Neural-network predictions for known or invented materials (not first-principles results)

orthorhombic Al5As3S3 [Pmm2], vanadium substitutional on aluminum | ML-r2SCAN with HSE06 band edges (remark: further charges may be stable) | (0/+1) donor level above the valence band: 0.27 eV
amorphous La51Cu49 oxide | ML-r2SCAN with HSE06's shift (remark: a learned potential made the glass; this method failed a lab check) | predicted Tauc bandgap E_g: 3.81 eV
rhombohedral Sc4In7Bi28P24 [R3m], (0001) facet | ML-DFT (r2SCAN) | surface energy σ: 0.27 J m-2
monoclinic Fr3AgGe2Te2S4 [Cc], nitrogen substitutional on sulfur | ML-DD-RSH-CAM (remark: further charges may be stable) | (-1/0) acceptor level above the valence band: 1.39 eV
hexagonal WGe2N4 [P6_3/mmc] | ML-DFT (r2SCAN) | r2SCAN high-frequency relative permittivity: 7.51
triclinic Cs4K3RbPb4F24 [P-1] | ML-DFT (r2SCAN) | incompressibility: 21.5 GPa
Se3O4 [P3121], (10-12) surface, from the bulk band edges | ML-r2SCAN+U | ionisation energy: 6.14 eV
monoclinic PbAsO2Cl [Cm] | ML-DFT (r2SCAN) | predicted energy band gap: 3.36 eV
monoclinic InAl7N8 [Cm], aluminum on the nitrogen site | ML-r2SCAN with HSE06 band edges (remark: further charges may be stable) | (-1/0) acceptor level above the valence band: 3.67 eV
Hg in Ir at 600 K | ML-DFT (r2SCAN) | ΔG_seg at grain boundaries: -0.99 eV
tetragonal AlPd [P4/nmm] | ML-DFT (r2SCAN) | average linear thermal expansivity at room temperature: 11.9 ppm/°C
amorphous SiO2/HfO2 gate stack with 50% Nb–50% P oxide dipole layer | ML-DFT (r2SCAN) (remark: a learned potential made the glass; this method failed a lab check; the HfO2 is largely crystalline) | threshold voltage shift ΔV_th: -0.383 V
MgS0.5625Se0.4375/In0.125Al0.75Ga0.125As0.8125Sb0.1875 on Al0.5625Ga0.4375Sb(001) | ML-HSE06+SOC (remark: this method failed a lab check) | barrier height for electrons going from MgS0.5625Se0.4375 to In0.125Al0.75Ga0.125As0.8125Sb0.1875: -0.26 eV
GeAsSe (001) covered by MoSe2 (0001) | ML-r2SCAN+rVV10 (remark: this method failed a lab check) | work of separation W_sep: 0.28 J m-2
La0.51Al0.3Si0.1Ta0.09Ox glass | ML-DFT (r2SCAN) (remark: a learned potential made the glass) | formation energy E_f: -3.43 eV atom⁻¹
hexagonal Mn3Ir [P-62m] | ML-DFT (r2SCAN) | rigidity modulus: 66 GPa
tetragonal Mo4TaO5 [I4] | ML-DFT (r2SCAN) | incompressibility: 228 GPa
Cu (001) in contact with olivine-structured Mg2SiO4 (100) | ML-r2SCAN+rVV10 with HSE06 band edges | barrier height Φ_Bn: 3.30 eV
orthorhombic LaY2 [Imma], (010) facet | ML-DFT (r2SCAN) | electron work function: 3.01 eV
Mg2Sn (111)/ε-GaSe (0001) | ML-r2SCAN+rVV10 with HSE06 band edges | barrier height for holes going from Mg2Sn to GaSe: 1.86 eV
rhombohedral BeMg4O5 [R-3m], (10-14) facet | an ML model of the study of adsorption in HSE06+D4 (starting from r2SCAN's structures) | F adsorption energy (HSE06+D4): 1.08 eV
BaSiSe2S [Pnma] | ML-DFT (r2SCAN) | incompressibility: 33.0 GPa
hexagonal Gd3(SeO3)4F [P6_3mc] | ML-DFT (r2SCAN) | conduction-band effective mass: 11.2 m0
tetragonal NaZn2AlSe4 [I-42m], fluorine substitutional on selenium, growth conditions most conducive to defect formation | ML-r2SCAN with HSE06 band edges (remark: further charges may be stable) | defect formation energy E^f for a mid-gap Fermi level: 1.28 eV
RbGeCl3 [P21/m] | ML-hybrid DFT (HSE06) | electronic dielectric constant: 2.98
tetragonal SrLiIn3 [I-4m2], neutral vacant indium site, in the indium-rich limit | ML-DFT (r2SCAN) | formation enthalpy: 1.20 eV
Si/ZnSe0.8125Te0.1875 on Si0.5Ge0.5(110) | ML-HSE06+SOC (remark: this method failed a lab check) | barrier height for holes going from Si to ZnSe0.8125Te0.1875: 0.34 eV
Ge5Te6 [P-31c], (10-12) surface | ML-RPBE | RPBE adsorption energy of Cl: -0.18 eV
Sn (100) in contact with In2O3 (01−12) (corundum type) | ML-r2SCAN+rVV10 with HSE06 band edges | barrier height Φ_Bn: -0.35 eV
Hg0.375Cd0.625Se/In0.875Al0.125As0.375P0.625 heterostructure, strained to InP (001) | ML-HSE06+SOC (remark: this method failed a lab check) | barrier height for holes going from Hg0.375Cd0.625Se to In0.875Al0.125As0.375P0.625: -0.08 eV
rhombohedral NaZn4P3 [R-3m], temperature: 300 | ML-DFT (r2SCAN) | average LTC at room temperature excluding isotope scattering, from r2SCAN Boltzmann transport calculations: 1.95 W/mK
cubic ZrTi3N4 [Pm-3m], (100) facet | an ML model of the study of adsorption in HSE06+D4 (starting from r2SCAN's structures) | H adsorption energy (HSE06+D4): -0.22 eV